Values estimated by a neural network for possibly hypothetical materials:

Crystal; Functional; Remark; Work of interfacial separation [J/m^2]
BaGeF6(11-20) [R-3m] on top of CaAg(010) [Cmcm]; ML-r2SCAN+rVV10; this method failed a lab check; 0.95
LiZnN(110) [F-43m] on top of YbSi2(11-20) [P6/mmm]; ML-r2SCAN+rVV10; this method failed a lab check; 1.74
Fm-3m NaCl(100) on I-42d CuAlTe2(103); ML-r2SCAN+rVV10; this method failed a lab check; 0.18
BiOBr(001) [P4/nmm] on top of SiO2(10-10) [P3221]; ML-r2SCAN+rVV10; this method failed a lab check; 0.64
Ta2C(01-11) [P-3m1] on top of Nb2Se(001) [C2/m]; ML-r2SCAN+rVV10; this method failed a lab check; 2.14
HfW2(111) [Fd-3m] on top of Ti2AlN(0001) [P63/mmc]; ML-r2SCAN+rVV10; this method failed a lab check; 6.58
P42/mnm IrO2(100) on Pm-3m CsPbCl3(110); ML-r2SCAN+rVV10; this method failed a lab check; 1.16
InSe(0001) [P63/mmc] on top of Ba2Nb5O9(001) [P4/mmm]; ML-r2SCAN+rVV10; this method failed a lab check; 0.70
Sc3InN(100) [Pm-3m] on top of Sc2C(10-10) [P-3m1], lattice match 3; ML-r2SCAN+rVV10; this method failed a lab check; 2.44
Ba4As2O(001) [I4/mmm] on top of La2O2S(0001) [P-3m1]; ML-r2SCAN+rVV10; this method failed a lab check; 0.60
GaF3(10-14) [R-3c] on top of C(100) [Fd-3m]; ML-r2SCAN+rVV10; this method failed a lab check; 1.54
Li2O(111) [Fm-3m] on top of Cu(111) [Fm-3m]; ML-r2SCAN+rVV10; this method failed a lab check; 0.69
InF3(01-12) [R-3c] on top of ZrS2(0001) [P-3m1]; ML-r2SCAN+rVV10; this method failed a lab check; 0.25
FePt(101) [P4/mmm] on top of LaOF(100) [P4/nmm]; ML-r2SCAN+rVV10; this method failed a lab check; 1.18
Sb2Te(0001) [P-3m1] on top of Pm(0001) [P63/mmc]; ML-r2SCAN+rVV10; this method failed a lab check; 2.10
Ba3SnO(110) [Pm-3m] on top of ZnTe(110) [F-43m]; ML-r2SCAN+rVV10; this method failed a lab check; 0.76
SrMnO3(100) [Pm-3m] on top of AlP(100) [F-43m], lattice match 2; ML-r2SCAN+rVV10; this method failed a lab check; 3.23
Rh(100) [Fm-3m] on top of InGa3N4(010) [Cm] [wurtzite (11-20)]; ML-r2SCAN+rVV10; this method failed a lab check; 2.84
Pm-3m TiTc(110) on P63/mmc Ti2InN(10-10); ML-r2SCAN+rVV10; this method failed a lab check; 2.89
Ta3AlC2(0001) [P63/mmc] on top of Pd3B(110) [Pnma]; ML-r2SCAN+rVV10; this method failed a lab check; 4.59
Zn2SnO4(100) [Imma] [spinel (110)] on top of MnTiO3(0001) [R-3]; ML-r2SCAN+rVV10; this method failed a lab check; 1.79
Mo5Si3(110) [I4/mcm] on top of YF3(111) [Pnma]; ML-r2SCAN+rVV10; this method failed a lab check; 0.94
W5Si3(101) [I4/mcm] on top of BaMgF4(010) [Cmc21]; ML-r2SCAN+rVV10; this method failed a lab check; 0.70
MgF2(100) [P42/mnm] on top of Sb2Te3(0001) [R-3m]; ML-r2SCAN+rVV10; this method failed a lab check; 0.17